Machine-learning estimates, not calculations

[estimated r²SCAN+rVV10] orthorhombic KAuO2 (010) grown on 2H-AgAlO2 (10-10): work of separation = 0.39 J/m²
[estimated r²SCAN+rVV10] tetragonal NbP (001) grown on β′-TaRu (110): work of separation = 5.03 J/m²
[estimated r²SCAN+rVV10] monoclinic Nb2Se (001) grown on cubic HfO2 (111) (remark: this method failed a lab check: work of separation): work of separation = 0.87 J/m²
[estimated r²SCAN+rVV10] cubic MgS (100) grown on tetragonal ZrO2 (100): work of separation = 0.85 J/m²
[estimated r²SCAN+rVV10] orthorhombic NiSi (111) grown on chalcopyrite CuInTe2 (001) (remark: this method failed a lab check: work of separation): work of separation = 1.66 J/m²
[estimated r²SCAN+rVV10] orthorhombic Sc2Se3 (001) grown on spinel MgSc2S4 (110): work of separation = 0.83 J/m²
[estimated r²SCAN+rVV10] α-V2C (110) grown on hexagonal WN (0001): work of separation = 6.07 J/m²
[estimated r²SCAN+rVV10] cubic NiAl (110) grown on hexagonal InN (11-20) (remark: this method failed a lab check: work of separation): work of separation = 2.07 J/m²
[estimated r²SCAN+rVV10] tetragonal Mo5Si3 (101) grown on fcc Ni (111): work of separation = 4.31 J/m²
[estimated r²SCAN+rVV10] cubic SrPd2 (111) grown on monoclinic NbAs2 (001): work of separation = 2.65 J/m²
[estimated r²SCAN+rVV10] Fm-3m TiN(100) on Pnma TiB(101): work of separation = 3.06 J/m²
[estimated r²SCAN+rVV10] hexagonal Ti (10-11) grown on orthorhombic Sr2Ge (100) (remark: this method failed a lab check: work of separation): work of separation = 1.68 J/m²